Machine-learning estimates, not calculations

surrogate r2SCAN+rVV10 predicts that Ti2InN (0001) (P6_3/mmc)/Fe (110) (Im-3m) has a work per unit area to separate the interface into two free surfaces of 5.19 J/m².
surrogate r2SCAN+rVV10 gives Rh (001) bonded to tungsten carbide-structured TaN (10−10) (remark: this method has passed no lab check, and failed one on pairs that react) a reversible work per unit area to separate the interface into two free surfaces of 3.19 J/m².
surrogate r2SCAN+rVV10 predicts that P6222 NbSi2(10-10) on Ccce AuSn4(110) has a work per unit area to separate the interface into two free surfaces of 2.08 J/m².
surrogate r2SCAN+rVV10 predicts that Pt2Si3 (0001) (P6_3/mmc)/BaNbO3 (100) (Pm-3m) has a work per unit area to separate the interface into two free surfaces of 1.59 J/m².